Estimated by a model fitted to DFT

baddeleyite (zirconium(IV) oxide), tellurium–indium complex (Te_O–In_Zr) by ML-HSE06 (remark: shallow levels aren't counted) -> transition level above valence band (+5/+3) 0.82 eV